These calculated values have been blurred a little, so none is exact

crystal & case & method & remark & -4/-5 charge-state transition energy above the VBM [eV] \\
\hline
ferroelectric orthorhombic HfO2 & Ta at a site normally held by Hf and substitutional Sr on the Hf site on neighbouring sites & approximate HSE06 & some electrons of Sr_Hf–Ta_Hf(-4) may be the host's own; some electrons of Sr_Hf–Ta_Hf(-5) may be the host's own; Sr_Hf–Ta_Hf(-5) may not be converged & 5.83 \\